Approximate values: calculated results with some random noise added.

We report the approximate HSE06 dopant energy at the interface relative to that in bulk In0.5Al0.5As for an interstitial fluorine atom at the interface of In0.5Al0.5As grown on (001)-oriented InP (1.43×10¹⁴ per cm²) as 0.1 eV.
[approximate r2SCAN] The dopant energy at the interface relative to that in bulk GaAs for an interstitial Na atom at the GaAs-on-Ge(110) interface (1.46×10¹⁴ per cm²) is about -0.14 eV.
Question: For Ge_Al or Ge_Ga at the Al0.25Ga0.75N/GaN(0001) interface (2.85×10¹⁴ per cm²), what is the dopant energy at the interface relative to that in bulk Al0.25Ga0.75N in approximate r2SCAN? Answer: about -0.01 eV.
Going by approximate r2SCAN, the dopant energy at the interface relative to that in bulk Si0.5Ge0.5 for Al in place of Ge or Si at the interface of Si0.5Ge0.5 on Ge(001) (1.55×10¹⁴ per cm²) (remark: the alloy is an ordered stand-in) should be -0.2 eV.
Evaluating the solute segregation energy ΔE_seg referenced to a bulk-like site in Ge for an interstitial Li atom at the GaAs-on-Ge(110) interface (1.46×10¹⁴ per cm²) with approximate r2SCAN gives about -0.03 eV.
The solute segregation energy ΔE_seg referenced to a bulk-like site in Si that approximate r2SCAN assigns to Zn incorporated on Ge or Si sites at the boundary between the Si0.5Ge0.5 layer and the underlying Si(001) (0.84×10¹⁴ per cm²) (remark: the alloy is an ordered stand-in) is -0.47 eV.
For a system consisting of the In0.5Al0.5As/In0.5Ga0.5As(001) heterojunction with an interfacial Sb_As defect (0.72×10¹⁴ per cm²), the approximate r2SCAN dopant energy at the interface relative to that in bulk In0.5Ga0.5As is about 0.05 eV.
